Surrogate-model predictions

Within estimated HSE06, the O_C-Cl_i complex in 4H-SiC (remark: shallow levels aren't counted) is found to have a ε(+1/-1) referenced to the valence band edge of 2.94 eV.